| formula | theory | remark | result |
|---|---|---|---|
| orthorhombic ZrPtGe(100) covered by cubic HfC(100) | ML-r2SCAN+rVV10 | this method failed a lab check | work of separation 2.88 J/m² |
| junction between InxAl1−xP (x = 0.5) and In0.5Al0.5As0.75P0.25, strained to In0.6875Al0.3125P (001) | ML-HSE06 + SOC | this method failed a lab check | electron barrier from the first layer into the second 0.07 eV |